Neither calculated nor measured, every value below is a machine-learned model's estimate of what the named method would find. Some random noise has been added.

The ML-estimated HSE06 capture energy (drop in energy on adding one neutral interstitial to the neutral cluster) for the vacancy-dopant cluster NV in germanium with the Al_i defect attached is about 5.4 eV.
When Sb substituting for O and a single La vacancy in adjacent positions in the hexagonal La2O3 lattice (remark: all defects neutral) is treated with ML-estimated HSE06, the binding energy is about 4.06 eV.
The predicted dopant segregation energy (best interface site relative to the semiconductor interior, negative if the interface is preferred) for the Eu/Si(001) interface with the vanadium interstitial (remark: an idealized interface), using ML-estimated r2SCAN, is -2.8 eV.
This section concerns the first-neighbour pair formed by Te on the O sublattice and the B interstitial in Al2O3 (C2/m), whose pair binding energy (neutral charge states, negative if unbound) in ML-estimated HSE06 is -0.5 eV.
In ML-estimated HSE06, the binding energy (energy released when two neutral defects form a neutral pair) associated with a defect pair in Si (Fd-3m) with a substitutional Ba atom next to Sc at an interstitial site is 2.8 eV.
Density functional theory with ML-estimated HSE06 puts the neutral-pair binding energy for La substituting for Ge as a nearest neighbour of a single Ta interstitial in germanium at 2.11 eV.
The ML-estimated r2SCAN+rVV10 number for the work of adhesion (energy per area to part the interface into relaxed surfaces, leaving the impurity where the energy is lower) of the Rh(111)-on-MnP-type PtSi(011) interface carrying 12.2 atoms/nm² of H (remark: this method has passed no lab check, and failed one on pairs that react) is about 2.26 J/m2.
